## monolayer α-In2Se3 (tetrahedral In down) on Ti3C2Cl2
ML-r2SCAN+rVV10 with HSE06 band edges results
remark: this method failed a lab check
n-SBH: 0.59 eV

## CoAl(110)/Zr-terminated CaZrO$_{3}$(010) (orthorhombic perovskite type) stack
ML-r2SCAN+rVV10 with HSE06 band edges results
n-SBH: 2.20 eV